# Machine-learning estimates for real and hypothetical materials (not calculations)

AgCuCdSiSe<sub>4</sub> (space group #82) | ML-r2SCAN+rVV10 | effective mass of electrons: 0.113 m_0
C19H16YOSe (space group P1) | ML-r2SCAN+rVV10 | effective mass of electrons: 5.5 m_0
KZn4SbO7 (space group P63mc), carriers: electrons | ML-HSE06 with spin-orbit coupling where it matters, over all directions | effective mass of electrons: 0.29 m_0
Ag<sub>2</sub>HgS<sub>2</sub> (space group #12) | ML-r2SCAN+rVV10 | effective mass of electrons: 0.35 m_0
C<sub>5</sub>H<sub>10</sub>ErNO<sub>8</sub> (space group #4) | ML-r2SCAN+rVV10 | effective mass of electrons: 7.4 m_0
Bi<sub>2</sub>Ge<sub>3</sub>Se<sub>6</sub> (space group #166) | ML-r²SCAN | effective mass of electrons: 0.218 m_0
LaCoB<sub>3</sub>O<sub>7</sub> (space group #67) | ML-r2SCAN+U | effective mass of electrons: 7.7 m_0
C9H16O4 (space group P-1) | ML-r2SCAN+rVV10 | effective mass of electrons: 5.8 m_0
Cs2RbPu3O12 (space group R-3m) | ML-r²SCAN | effective mass of electrons: 3.6 m_0
LiPTeS<sub>2</sub> (space group #12) | ML-r²SCAN | effective mass of electrons: 0.69 m_0
Sr<sub>2</sub>MgZn<sub>2</sub>Au<sub>2</sub>Se<sub>8</sub> (space group #14) | ML-r2SCAN+rVV10 | effective mass of electrons: 0.52 m_0
YScGe2O7 (space group C2) | ML-r²SCAN | effective mass of electrons: 0.49 m_0